Estimates for ideal, clean interfaces

With ML-predicted r2SCAN+rVV10, we obtain for the cubic RuAl(100)/hexagonal SrAg₅(101̄0) interface a work of separation W_sep of 2.72 J m⁻². Calculations on the cubic PtSn₂(111)/trigonal Ni₂In₃(0001) interface with ML-predicted r2SCAN+rVV10 yield a work of separation W_sep of 2.19 J m⁻². Calculations on the α-Tl(101̄1)/orthorhombic Sr₂Sn(001) interface with ML-predicted r2SCAN+rVV10 (remark: this method failed a lab check: work of separation) yield a work of separation W_sep of 0.99 J m⁻². With ML-predicted r2SCAN+rVV10, we obtain for CuAu(101) in contact with PbWO₄(001) (remark: this method failed a lab check: a work of adhesion's change between two substrates) a work of separation W_sep of 0.63 J m⁻². Calculations on P63/mmc Nb2GaC(0001) on P6222 TaGe2(10-10) with ML-predicted r2SCAN+rVV10 yield a work of separation W_sep of 3.82 J m⁻². Calculations on the fcc Cu(110)/pyrite-type PtAs₂(110) interface with ML-predicted r2SCAN+rVV10 (remark: this method failed a lab check: work of separation) yield a work of separation W_sep of 2.53 J m⁻². Calculations on the trigonal Li₂ZrF₆(101̄1)/cubic BAs(110) interface with ML-predicted r2SCAN+rVV10 yield a work of separation W_sep of 0.51 J m⁻². With ML-predicted r2SCAN+rVV10, we obtain for Pm-3m FeCo(110) on I4/mmm In(110) a work of separation W_sep of 2.51 J m⁻². Calculations on the trigonal GeO₂(101̄1)/cubic Cs₂TeCl₆(100) interface with ML-predicted r2SCAN+rVV10 yield a work of separation W_sep of 0.28 J m⁻². Calculations on I4/mcm W2B(101) on P42/mnm NiF2(110) with ML-predicted r2SCAN+rVV10 (remark: this method failed a lab check: work of separation) yield a work of separation W_sep of 1.4 J m⁻². With ML-predicted r2SCAN+rVV10, we obtain for the tetragonal MoO₂(100)/α-B₆O(011̄2) interface (remark: this method failed a lab check: work of separation) a work of separation W_sep of 3.79 J m⁻². Calculations on the tetragonal WSi₂(110)/hexagonal Ru(0001) interface with ML-predicted r2SCAN+rVV10 yield a work of separation W_sep of 5.46 J m⁻². With ML-predicted r2SCAN+rVV10, we obtain for the hexagonal Dy(0001)/rhombohedral Y₆WO₁₂(101̄1) interface (remark: this method failed a lab check: work of separation) a work of separation W_sep of 2.61 J m⁻². Calculations on Pnma PbBr2(001) on I4/mcm TlSe(100) with ML-predicted r2SCAN+rVV10 yield a work of separation W_sep of 0.33 J m⁻². With ML-predicted r2SCAN+rVV10, we obtain for the defect chalcopyrite ZnIn₂Se₄(100)/B1 LiF(100) interface a work of separation W_sep of 0.12 J m⁻². Calculations on Ni(001) in contact with rutile-type GeO₂(101) with ML-predicted r2SCAN+rVV10 (remark: this method failed a lab check: a work of adhesion's change between two substrates) yield a work of separation W_sep of 2.23 J m⁻². With ML-predicted r2SCAN+rVV10, we obtain for P63mc ZnO(11-20) on Pnnm FeAs2(010) a work of separation W_sep of 1.08 J m⁻². With ML-predicted r2SCAN+rVV10, we obtain for the orthorhombic ZrGe₂(010)/hexagonal PtSn(101̄1) interface a work of separation W_sep of 2.57 J m⁻². With ML-predicted r2SCAN+rVV10, we obtain for the bcc Cr(110)/tetragonal Nb₄N₅(100) interface a work of separation W_sep of 3.35 J m⁻². Calculations on the cubic PbF₂(110)/cubic RbH(110) interface with ML-predicted r2SCAN+rVV10 yield a work of separation W_sep of 0.88 J m⁻². With ML-predicted r2SCAN+rVV10, we obtain for Fm-3m BaS(100) on I-42d CuPN2(101) a work of separation W_sep of 1.78 J m⁻². With ML-predicted r2SCAN+rVV10, we obtain for the cubic AlAs(100)/cubic PbS(100) interface a work of separation W_sep of 1.06 J m⁻². With ML-predicted r2SCAN+rVV10, we obtain for the NiAs-type RhTe(101̄0)/monoclinic Al₂O₃(100) interface (remark: this method failed a lab check: work of separation) a work of separation W_sep of 0.3 J m⁻². Calculations on R-3m SrNiF6(11-20) on Pnnm CaCl2(100) with ML-predicted r2SCAN+rVV10 yield a work of separation W_sep of 0.52 J m⁻². With ML-predicted r2SCAN+rVV10, we obtain for P-62m Pd2Ge(11-21) on C2/m Pt3Si(110) a work of separation W_sep of 2.87 J m⁻². Calculations on the tetragonal Mo₂B(001)/monoclinic Cu₆Sn₅(001) interface with ML-predicted r2SCAN+rVV10 yield a work of separation W_sep of 3.2 J m⁻². With ML-predicted r2SCAN+rVV10, we obtain for Fm-3m Cu(111) on P63mc CdSe(0001)B (remark: this method failed a lab check: work of separation) a work of separation W_sep of 1.48 J m⁻². Calculations on Fe(110) in contact with baddeleyite-type ZrO₂(111) with ML-predicted r2SCAN+rVV10 (remark: this method failed a lab check: a work of adhesion's change between two substrates) yield a work of separation W_sep of 1.51 J m⁻². With ML-predicted r2SCAN+rVV10, we obtain for the cubic LuRh₂(100)/hexagonal MoTe₂(0001) interface (remark: this method failed a lab check: work of separation) a work of separation W_sep of 1.33 J m⁻². Calculations on the B2 TmTl(111)/orthorhombic CaNb₂O₄(010) interface with ML-predicted r2SCAN+rVV10 (remark: this method failed a lab check: work of separation) yield a work of separation W_sep of 1.66 J m⁻². Calculations on the monoclinic Bi₂O₃(010)/rhombohedral Ga₂O₃(011̄2) interface with ML-predicted r2SCAN+rVV10 yield a work of separation W_sep of 0.61 J m⁻². With ML-predicted r2SCAN+rVV10, we obtain for Fm-3m Co(111) on P6/mmm AlB2(10-12) a work of separation W_sep of 3.88 J m⁻².